Surrogate-model predictions

## cubic Cu2 O1 [Pn-3m, no. 224], complex of substitutional carbon on the oxygen site and substitutional germanium on the copper site
ML-estimated HSE results
pairing energy for neutral defects (> 0 is attractive): 2.15 eV

## monoclinic HfO2 [P21/c], Ag on Hf's site next to Sr on Hf's site
surrogate HSE results
pairing energy for neutral defects (> 0 is attractive): 1.19 eV

## 4H-SiC, complex of substitutional gold on the silicon site and substitutional beryllium on the silicon site
ML-estimated HSE results
pairing energy for Au<sub>Si</sub>[0] + Be<sub>Si</sub>[-1] ⇌ (Au<sub>Si</sub>-Be<sub>Si</sub>)[-1] (> 0 is attractive): 0.6 eV

## rutile TiO<sub>2</sub>, complex of substitutional arsenic on the oxygen site and substitutional calcium on the titanium site
estimated HSE results
pairing energy for As<sub>O</sub>[+7] + Ca<sub>Ti</sub>[-2] ⇌ (As<sub>O</sub>-Ca<sub>Ti</sub>)[+5] (> 0 is attractive): 1.26 eV

## cubic Sc2O3 [Ia-3], In on Sc's site next to Zr on Sc's site
surrogate HSE results
remark: shallow levels aren't counted
(+1/-1) defect level above the top of the valence band: 5.08 eV

## c-Si, complex of substitutional gold and substitutional tin
ML-predicted HSE results
pairing energy for Fermi energy at the valence band edge (> 0 is attractive): 0.29 eV

## hexagonal La<sub>2</sub>O<sub>3</sub> [P-3m1, no. 164], complex of substitutional carbon on the lanthanum site and substitutional tantalum on the lanthanum site
estimated HSE results
remark: shallow levels aren't counted
(-3/-4) defect level below the bottom of the conduction band: 0.7 eV

## rock-salt MgO, diffusion of magnesium-site yttrium via magnesium vacancies, singly negative
surrogate r²SCAN results
migration barrier: 2.8 eV

## theta-Al<sub>2</sub>O<sub>3</sub> [C2/m, no. 12], complex of substitutional gallium on the oxygen site and substitutional yttrium on the aluminum site
estimated HSE results
remark: shallow levels aren't counted
(0/-1) defect level above the top of the valence band: 3.98 eV

## diamond-cubic Ge, diffusion of germanium-site silicon via germanium vacancies, singly positive
ML-estimated r²SCAN results
migration barrier: 1.15 eV

## monoclinic ZrO<sub>2</sub>, complex of substitutional indium on the zirconium site and substitutional lanthanum on the zirconium site
estimated HSE results
pairing energy for In<sub>Zr</sub>[-1] + La<sub>Zr</sub>[-1] ⇌ (In<sub>Zr</sub>-La<sub>Zr</sub>)[-2] (> 0 is attractive): -0.03 eV

## HfSiO4 [I41/amd], Al on Si's site next to a vacancy of Si
estimated HSE results
pairing energy for Al<sub>Si</sub>[-1] + Va<sub>Si</sub>[-4] ⇌ (Al<sub>Si</sub>-Va<sub>Si</sub>)[-5] (> 0 is attractive): -1.19 eV

## beta-Ga<sub>2</sub>O<sub>3</sub>, complex of an interstitial iron atom and an interstitial hydrogen atom
ML-HSE results
remark: shallow levels aren't counted
(+3/+2) defect level above the top of the valence band: 1.75 eV

## α-quartz SiO2 [P3221], Ga on Si's site next to Sc on Si's site
ML-estimated HSE results
pairing energy for Ga<sub>Si</sub>[0] + Sc<sub>Si</sub>[0] ⇌ (Ga<sub>Si</sub>-Sc<sub>Si</sub>)[0] (> 0 is attractive): 0.8 eV

## zinc-blende GaAs [F-43m], Be on Ga's site next to Na on Ga's site
ML-HSE results
remark: shallow levels aren't counted
(0/-1) defect level above the top of the valence band: 0.13 eV

## rutile SnO<sub>2</sub>, potassium diffusing interstitially, singly positive
estimated r²SCAN results
migration barrier: 0.5 eV

## h-BN [P6<sub>3</sub>/mmc, no. 194], complex of substitutional lithium on the boron site and substitutional zirconium on the boron site
ML-estimated HSE results
pairing energy for Li<sub>B</sub>[-2] + Zr<sub>B</sub>[+1] ⇌ (Li<sub>B</sub>-Zr<sub>B</sub>)[-1] (> 0 is attractive): 2.54 eV

## SnO [P4/nmm], Mn migration by the interstitial mechanism, tetragonal, charge 0
ML-r²SCAN results
migration barrier: 0.61 eV

## wurtzite AlN [P63mc], Ca on Al's site next to Sc on Al's site
surrogate HSE results
remark: shallow levels aren't counted
(0/-1) defect level above the top of the valence band: 1.08 eV

## sphalerite (ZnS), complex of substitutional selenium on the sulfur site and a vacant zinc site
ML-estimated HSE results
pairing energy for neutral defects (> 0 is attractive): 0.69 eV

## monoclinic Ga1 In1 O4 Zn1 [P2/m, no. 10], complex of substitutional silver on the indium site and substitutional cadmium on the gallium site, ordered mixed crystal
ML-HSE results
remark: shallow levels aren't counted
(0/-1) defect level above the top of the valence band: 0.8 eV

## HfZrO4 [Pc], Ge on Hf's site next to Mg on Hf's site, an ordered alloy
ML-HSE results
pairing energy for Fermi energy at the conduction band edge (> 0 is attractive): -0.26 eV

## cubic C [Fd-3m, no. 227], complex of substitutional hafnium and an interstitial nitrogen atom
surrogate HSE results
remark: shallow levels aren't counted
(+2/+1) defect level above the top of the valence band: 0.21 eV

## rutile GeO2 [P42/mnm], vacancy of Ge next to interstitial Na
ML-estimated HSE results
remark: shallow levels aren't counted
(+1/0) defect level above the top of the valence band: 1.07 eV